Learned estimates of DFT results (not first-principles results)

Task: estimate the ML-r2SCAN+rVV10 result for the (100) surface plane of Au2TlSb2 (space group C2/m, monoclinic).
Answer: E_surf 0.49 J/m²

Q: What does an ML model of a dielectric-dependent hybrid + SOC give for an AgNbO3/SrTiO3 heterostructure, (001) orientation, at the in-plane lattice constant of PbTiO3 (remark: this method failed a lab check)?
A: The ΔE_v (AgNbO3 relative to SrTiO3) is 0.54 eV.

Q: What does ML-r2SCAN+rVV10 with HSE06 band edges give for Ir(001)/NaF(110)?
A: The Schottky barrier Φ_n is 3.98 eV.

Task: estimate the ML-r2SCAN+rVV10 with HSE06 band edges result for single-layer BiOCl in contact with Pb(111) (remark: this method failed a lab check).
Answer: Schottky barrier Φ_n -0.34 eV

Task: estimate the ML-r²SCAN result for Mg2NiIn2 (space group I41/amd, tetragonal).
Answer: plasma energy 6.03 eV

Task: estimate the ML-r2SCAN+rVV10 result for the (021) surface plane of Hf14GeSe2S35 (space group Pm, monoclinic).
Answer: E_surf 0.34 J/m²

Task: estimate the ML-r²SCAN result for Zr2Pt2Ga (space group C2/c, monoclinic).
Answer: predicted energy band gap 0.00 eV

Task: estimate the ML-r²SCAN result for Ta3As2PO15 (space group Cc, monoclinic).
Answer: r2SCAN electronic dielectric constant 3.58

Q: What does ML-r²SCAN give for the (10-11) surface of Hf3NbGa2N2 (space group R-3m)?
A: The work function φ is 3.71 eV.

Task: estimate the ML-r²SCAN result for Ti7Hf8RuN16 (space group P-1, triclinic).
Answer: G-modulus 167 GPa

Q: What does ML-r2SCAN with HSE06's shift give for amorphous Hf4Se87S9 (remark: a learned potential made the glass; this method failed a lab check)?
A: The predicted optical band gap (Tauc) is 1.46 eV.

Task: estimate the ML-r2SCAN and PBEsol+U result for Ag2CrS2F (space group P-3m1, trigonal).
Answer: static dielectric constant ε_0 23.6

Task: estimate the ML-r²SCAN result for Ni3La on amorphous HfSiO4 (remark: a learned potential made the glass).
Answer: W_sep (unrelaxed) 1.70 J/m²

Task: estimate the ML-r²SCAN result for Mg2Rh2Pt (space group Cm, monoclinic).
Answer: plasma energy 3.94 eV

Q: What does ML-r2SCAN+rVV10 give for PdIn2Se4 (space group P-1, triclinic)?
A: The predicted energy band gap is 0.57 eV.

Q: What does ML-r²SCAN give for Rb3EuSb2O6 (space group P-3m1, trigonal)?
A: The hole effective mass is 2.91 m₀.